These calculated values have been blurred a little, so none is exact.

For reference, the approximate HSE06 + SOC conduction band discontinuity ΔEc (positive if higher in Hg₀.₅₆₂₅Zn₀.₄₃₇₅S₀.₃₇₅Te₀.₆₂₅) for the CdTe₀.₁₂₅Se₀.₈₇₅/Hg₀.₅₆₂₅Zn₀.₄₃₇₅S₀.₃₇₅Te₀.₆₂₅ heterojunction, (110) orientation, at the in-plane lattice constant of GaSb is 0.1 eV.
Turning to an O substitutional on P neighboring H at an interstitial site in gallium phosphide, the approximate HSE binding energy Eb (EF at the CBM, positive means attraction) amounts to 0.48 eV.
We consider a C substitutional on Si neighboring a Hf substitutional on Si in α-quartz silica (P3₂21, no. 154) (remark: C_Si–Hf_Si(-2) can rearrange into a lower defect; C_Si–Hf_Si(-2) has rearranged away from the named sites; the host may rearrange around C_Si–Hf_Si(-2); C_Si–Hf_Si can rearrange into a lower defect), for which the approximate HSE metastable double acceptor level (−1/−2) above Ev is about 6.38 eV.
At the approximate HSE level, the metastable double acceptor level (−1/−2) below Ec for Ta on Hf's site next to Y on Zr's site in HfZrO4 (Pc, an ordered alloy) is about 0.3 eV.
